## Ba₂V₃O₉ [Cc, #9]
ML-r2SCAN+U and HSE06 results
total (electronic + ionic) dielectric constant: 14.0

## amorphous indium tin gallium oxide (Sn/(In+Sn+Ga) = 0.3, Ga/(In+Sn+Ga) = 0.26)
ML-r²SCAN results
remark: a learned potential made the glass
total dielectric constant (electronic + ionic): 14.7

## BaCoO₂ [R3, #146]
ML-HSE06 results
total (electronic + ionic) dielectric constant: 15.6

## Ca₄CoSn₈(001) [Pmm2, #25]
ML-r²SCAN results
electron work function: 3.67 eV